These notes report only estimates from a machine-learned model of what the named methods would give, not calculations or measurements. Some random noise has been added.

Note that the ML-estimated HSE06 pair binding energy (energy of the isolated neutral defects minus that of the neutral pair) for one Sb atom in place of a host Ti atom in the first coordination shell of Ag at an interstitial site in TiO2 (I41/amd) is about 0.47 eV.
In this work, the segregation energy (final minus initial energy as the dopant leaves the semiconductor interior for the best interface site) for Zn at an interstitial site at the interface of Si(110) with an overlayer of Mg (remark: an idealized interface) at the ML-estimated r2SCAN level is -2.1 eV.
For the Sb(0001)-on-rutile-type TiO2(110) interface carrying O at 8.4 atoms per nm² (remark: not checked against measurements), the relaxed work of separation at the ML-estimated r2SCAN level of theory is about 0.3 J/m2.
Density functional theory with ML-estimated r2SCAN puts the bulk-to-interface segregation energy for the La (fcc)/Si(111) interface with In substituting for Si (remark: an idealized interface) at -1.2 eV.
ML-estimated r2SCAN+rVV10 predicts the relaxed work of separation (cost per unit area of detaching the film, with the impurity on the more favourable face) for the CuZn(110)/Ni2Si(210) (Co2Si structure) stack with 7.3e14 atoms/cm² of Si between the layers (remark: this method has passed no lab check, and failed one on pairs that react) to be 2.43 J/m².
Note on an interface between YGa6 and SiGe(001) containing the Sc interstitial (remark: an idealized interface): interfacial segregation energy (energy at the preferred interface site, taking the semiconductor interior as zero) with ML-estimated r2SCAN is -1.2 eV.
If ML-estimated r2SCAN is used for Ga2O3(100) (β-gallia structure) covered first with an amount of Si equivalent to 0.61 ML and then with Rh(111) (remark: not checked against measurements), the resulting work of separation (relaxed, with the impurity staying on whichever surface gives the lower energy) is about 0.24 J/m².
System: the Au(001)/MoO2(010) (tugarinovite structure) interface with Si at 4.3 atoms per nm² (remark: not checked against measurements); functional: ML-estimated r2SCAN; work of separation after relaxation: 0.39 J/m².
The ML-estimated HSE06 prediction for the neutral-pair binding energy of a defect pair in CdTe with one F atom in place of a host Te atom next to an extra Cr atom between lattice sites is 1.1 eV.
ML-estimated r2SCAN puts the relaxed work of adhesion for Sb(0001) on HfO2(-111) (baddeleyite structure) with 1.4e15 Al atoms per square centimetre trapped beneath the film (remark: not checked against measurements) at 0.5 J/m2.
At the ML-estimated HSE06 level, the binding energy (cost of moving the two defects far apart, all species neutral) for W at an interstitial site as a nearest neighbour of the Pt interstitial in SiGe is 0.8 eV.
The predicted relaxed work of separation (impurity left on the energetically preferred surface) for FeB-type TiSi(210) covered first with S at 2/3 monolayer coverage and then with CuAu(101) (remark: this method has passed no lab check, and failed one on pairs that react), using ML-estimated r2SCAN+rVV10, is 0.8 J/m².
This section concerns an extra Ag atom between lattice sites adjacent to the Mg_Ge substitutional defect in germanium, whose neutral-state binding energy in ML-estimated HSE06 is 2.3 eV.
